Estimates, from a fitted model

Columns: ML-estimated formation enthalpy [eV/atom]; ML-estimated Debye temperature [kelvin]; ML-estimated coefficient of thermal conductivity [W/(m K)]; ML-estimated incompressibility [GPa]; ML-estimated volume per atom [Å³]
Nd5Se3: -1.58 211 5.4 63 27
LuBiCl6: -1.72 151 0.67 16.5 29
LiSmSe2: -1.90 245 1.93 42.2 24
TaCo: -0.23 334 21.0 243 14.1
Cs4Rb3Er2FeCl16: -2.23 164 0.71 17.7 32
FeAg2GeS4: -0.42 244 0.78 62 21
Ti2Rh (Pnma, #62): -0.55 360 16.4 167 15.5
TlSe2: -0.20 137 0.61 24.6 28
Cs2AgNdBr6: -1.89 136 0.331 21.3 36
Cu3Pb: 0.06 229 61 98 15.1
Cs6Li2Cu3W2O13: -1.85 217 1.19 39.8 18.5
Cs2KLuF6: -3.59 230 1.22 34.5 20
Dy3Sb5O12: -2.42 302 2.10 64 16.2
GaHS2: -0.68 306 5.9 32.4 18.8
Nd2P: -1.17 261 8.3 67 26
Gd3Si2Se8Br: -1.44 212 0.80 47.0 25
Si(SO3)2: -1.77 389 5.5 24.1 13.5
Ba2GdCl7: -2.82 210 0.96 34.7 28
K2ZnSiO4: -2.51 400 2.19 66 14.7
NiPd4: -0.03 300 78 187 14.1
ScBr2: -1.83 183 2.12 21.1 27
MgGa2Ni: -0.38 344 43.1 87 15.3
BaAl4O7: -3.47 519 3.57 110 13.3
Al4Ir5: -0.82 362 25.8 241 13.9